Machine-learning estimates for real and hypothetical materials (not first-principles results).

Y$_2$CF$_2$ (P$\bar{3}$m1, #164), phosphorus on the carbon site (P$_\text{C}$) by ML-r²SCAN+rVV10 with HSE06 band edges (remark: further charges may be stable) -> (+/0) defect level above the top of the valence band 1.92 eV
CeRhSe (P213), interstitial H by ML-DD-RSH-CAM (remark: further charges may be stable) -> (+/0) defect level above the top of the valence band 0.74 eV
indium gallium zinc oxide (ZnInGaO$_4$) (R3m, #160), tin on the indium site (Sn$_\text{In}$) by ML-r²SCAN with HSE06 band edges (remark: further charges may be stable) -> (+/0) defect level above the top of the valence band 3.00 eV
ordered Cd$_{0.25}$Zn$_{0.75}$S (P$\bar{4}$3m, #215), aluminum on the zinc site (Al$_\text{Zn}$) by ML-HSE (remark: further charges may be stable) -> (+/0) defect level above the top of the valence band 2.91 eV
barium molybdate (BaMoO$_4$) (I4$_1$/amd, #141), antisite molybdenum on the barium sublattice (Mo$_\text{Ba}$) by ML-HSE (remark: further charges may be stable) -> (+/0) defect level above the top of the valence band 4.07 eV
InP (P63mc), V on In's site by ML-r²SCAN+rVV10 with HSE06 band edges (remark: further charges may be stable) -> (+/0) defect level above the top of the valence band 0.03 eV
tungsten diselenide (WSe$_2$) (P6$_3$/mmc, #194), antisite tungsten on the selenium sublattice (W$_\text{Se}$) by ML-HSE (remark: further charges may be stable) -> (+/0) defect level above the top of the valence band 0.64 eV
strontium stannate (SrSnO$_3$) (Pnma, #62), chlorine on the oxygen site (Cl$_\text{O}$) by ML-HSE (remark: further charges may be stable) -> (+/0) defect level above the top of the valence band 3.56 eV
Ra$_3$W$_2$O$_9$ (C2/c, #15), fluorine on the oxygen site (F$_\text{O}$) by ML-r²SCAN with HSE06 band edges (remark: further charges may be stable) -> (+/0) defect level above the top of the valence band 3.69 eV
C7H5AgN2 (P21/c), Mg on C's site by ML-HSE (remark: further charges may be stable) -> (+/0) defect level above the top of the valence band 0.89 eV
Sr$_2$NbN$_3$ (C2/c, #15), manganese on the niobium site (Mn$_\text{Nb}$) by ML-HSE (remark: further charges may be stable) -> (+/0) defect level above the top of the valence band 0.84 eV
GaAsO$_3$ (C2/c, #15), oxygen vacancy (V$_\text{O}$) by ML-DD-RSH-CAM (remark: further charges may be stable) -> (+/0) defect level above the top of the valence band 2.93 eV